Surrogate-model predictions

| compound | theory | remark | result |
|---|---|---|---|
| V(110)/Re-ended ReB2(0001) (rhenium diboride type) interface | surrogate r2SCAN+rVV10 | this method has passed no lab check, and failed one on pairs that react | separation work 6.1 J/m2 |
| Fm-3m PbTe(100) on P4/nmm PbBrF(001) | surrogate r2SCAN+rVV10 | - | ideal work of separation (W_sep) 0.2 J/m2 |
| B1 HoAs(100)/antifluorite Ir2P(111) junction | surrogate r2SCAN+rVV10 | - | ideal work of separation (W_sep) 2.3 J/m2 |
| hexagonal Dy(0001)/hexagonal Hf(0001) junction | surrogate r2SCAN+rVV10 | - | ideal work of separation (W_sep) 3 J/m2 |